ML-r2SCAN predicts that ordered In<sub>0.75</sub>Ga<sub>0.25</sub>P in I-42m has a high-frequency dielectric constant ε<sub>∞</sub> (r2SCAN) of 9.6.
ML-r²SCAN+rVV10 with HSE06 band edges predicts that the Cu(100)/single-layer HfS<sub>2</sub> junction (remark: this method failed a lab check) has an n-type barrier height of 0.29 eV.
ML-r²SCAN+rVV10 gives AlInP<sub>2</sub>(112) [P-4m2] [zincblende (110)] deposited on NaBr(110) [Fm-3m] (remark: this method failed a lab check) a work of separation per unit area of 0.59 J m-2.
ML-r2SCAN gives Ti<sub>6</sub>SiGe<sub>2</sub>C<sub>3</sub> in P-3m1 a mean linear CTE at 300 K of 8.2 10⁻⁶/K.
ML-r²SCAN+rVV10 predicts that a neutral vacancy on the sulfur sublattice in LiMnPaS<sub>4</sub> in Imma (S-rich) has a defect formation energy of 3.45 eV.
ML-r²SCAN+U predicts that the (21-30) face of ZnCr<sub>2</sub>O<sub>7</sub> in P6<sub>3</sub>/m has a γ<sub>surf</sub> of 0.27 J m-2.
ML-r²SCAN+rVV10 with HSE06 band edges gives C(111) [Fd-3m] on YPtSb(110) [F-43m] a valence band step from YPtSb to C of -1.26 eV.
ML-r2SCAN gives a neutral vacancy on the scandium sublattice in Mg<sub>9</sub>Zr<sub>3</sub>Sc<sub>7</sub>N<sub>12</sub> in R3 (Sc-rich) a defect formation energy of 3.94 eV.
ML-r²SCAN+rVV10 gives the (101) face of RhTe in Pnma an E<sub>vac</sub> − E<sub>F</sub> of 4.75 eV.
ML-r2SCAN predicts that CaMnOTe in Pca2<sub>1</sub> has an electron effective mass m* of 1.76 m₀.
ML-r²SCAN+rVV10 gives the (10-1) surface of PS in P21/c (from the bulk band edges) a VBM depth below vacuum of 6.16 eV.
ML-r2SCAN predicts that the (101) face of La<sub>2</sub>SnSe in I4<sub>1</sub>/amd has an E<sub>vac</sub> − E<sub>F</sub> of 3.01 eV.
ML-r²SCAN+rVV10 with HSE06 band edges predicts that a film of RuO<sub>2</sub>(100) [P4<sub>2</sub>/mnm] on ZnO(10-10) [P6<sub>3</sub>mc] (remark: this method failed a lab check) has an n-type barrier height of 0.77 eV.
ML-r²SCAN+rVV10 gives KPt<sub>2</sub>Te<sub>3</sub> in R-3m an E<sub>f</sub> of -0.63 eV atom⁻¹.
ML-r²SCAN with HSE06 band edges predicts that an Y<sub>5</sub>Sn<sub>3</sub>/GaN(000-1) Schottky junction (remark: this method failed a lab check) has an n-type barrier height of 0.69 eV.
ML-r²SCAN+rVV10 predicts that NaErO<sub>2</sub> in R-3m has a shear modulus of elasticity of 66 GPa.